Properties predicted by machine learning for real and hypothetical materials (not first-principles results):

Be₁₅FeNa₄S₁₈ [#3], temp. 300 K
functional: ML-DFT (r2SCAN)
k_L (no isotope scattering): 4.6 W/(m·K)